Machine-learning estimates, not calculations

| Compound | Space group | System | Functional | Binding energy of the pair in charge state -1 [eV] |
|---|---|---|---|---|
| HfO2 | Pca21 | Al_Hf substitution next to selenium replacing an oxygen atom | estimated HSE06 | 1.09 |